ML-r2SCAN with HSE06 band edges gives the Li self-interstitial in LiSi8As3 in P21/m (at the allowed chemical potentials that minimize its formation energy) (remark: further charges may be stable) a formation energy with the Fermi level at midgap of 0.38 eV.
ML-r2SCAN gives LuMn2Al4 in I4/mmm a B0 of 91 GPa.
ML-HSE06 predicts that La3YSn4O14 in R-3m has an estimated energy gap of 4.55 eV.
ML-r2SCAN on a learned potential's paths predicts that Y diffusion via vacancies in Y3Ge2 in P4/mbm (path: the easiest) has a barrier height for migration of 1.15 eV.
ML-r2SCAN+rVV10 predicts that 1L-PdS2/NiSi2(111) has an unrelaxed separation energy per unit area of 1.06 J/m2.
ML-r2SCAN+rVV10 gives the cubic TlBr(110)/monoclinic BiVO4(010) interface (remark: this method failed a lab check) a work of separation of 0.46 J/m2.
ML-r2SCAN predicts that a Sr3Au gate electrode on HfO2 (remark: a learned potential made the glass; this method failed a lab check) has a metal gate effective work function of 3.24 eV.
ML-r2SCAN gives MgTc2In2 in Amm2 an estimated energy gap of 0.00 eV.